{"formula": "amorphous Ge74Zn26 oxide", "xc": "ML-DFT-r2SCAN", "remark": "a learned potential made the glass", "static dielectric constant": 8.2}
{"formula": "Sr2MgIr3Ga4", "sg": "P-4m2", "xc": "ML-DFT-r2SCAN", "bulk modulus [GPa]": 97}
{"formula": "PtSn2/H-terminated diamond (100)", "xc": "ML-DFT-r2SCAN", "interface energy [J/m²]": 0.86}
{"formula": "melt-quenched amorphous SiO2–Y2O3–TiO2 (75.7 mol% SiO2, 18.3 mol% Y2O3, 5.9 mol% TiO2)", "xc": "ML-DFT-r2SCAN", "remark": "a learned potential made the glass", "estimated gap with tail states [eV]": 3.67}
{"formula": "amorphous Zr86Sc14 oxide", "xc": "ML-r2SCAN with HSE06's shift", "remark": "a learned potential made the glass; this method failed a lab check", "estimated Tauc gap [eV]": 5.10}
{"formula": "LaGdCr2O6", "sg": "Pmc21", "xc": "ML-r2SCAN+rVV10", "electron effective mass [m_e]": 2.02}
{"formula": "melt-quenched amorphous Ag48S29Te23", "xc": "ML-r2SCAN+rVV10", "remark": "a learned potential made the glass", "density [g/cm³]": 6.62}
{"formula": "Pm-3m Sr3SnO (100)/Fd-3m C (100) interface", "xc": "ML-r2SCAN+rVV10", "remark": "this method failed a lab check", "work of separation [J/m²]": 2.49}
{"formula": "melt-quenched amorphous Al2O3–HfO2–ZrO2 (38.9 mol% Al2O3, 44.4 mol% HfO2, 16.7 mol% ZrO2)", "xc": "ML-DFT-r2SCAN", "remark": "a learned potential made the glass", "static dielectric constant": 13.8}
{"formula": "Zn2GeSe4", "sg": "I-42m", "case": "Zn on Ge's site", "xc": "ML-r2SCAN with HSE06 band edges", "remark": "further charges may be stable", "transition level above valence band (+1/0) [eV]": 0.32}
{"formula": "amorphous P69Nb31 oxide", "xc": "ML-r2SCAN+rVV10", "remark": "a learned potential made the glass", "formation energy [eV/atom]": -2.41}
{"formula": "Y3YbO6", "sg": "Ia-3", "xc": "ML-DFT-r2SCAN", "remark": "without LO-TO splitting", "highest zone-center phonon [cm-1]": 582}
{"formula": "Ga2Ti43O22", "sg": "P3m1", "xc": "ML-r2SCAN0", "estimated band gap [eV]": 0.30}
{"formula": "Ni9Sn", "sg": "P4/mmm", "xc": "ML-DFT-r2SCAN", "estimated band gap [eV]": 0.00}
{"formula": "Pd", "case": "isolated Sr solute atom", "xc": "ML-DFT-r2SCAN", "heat of solution from its element [eV]": -0.58}
{"formula": "Tb4N2Se3", "sg": "C2/m", "case": "paired N-on-Se and Se-on-N antisites, charge: 0", "xc": "ML-DFT-r2SCAN", "energy to exchange two nearby atoms [eV]": 2.17}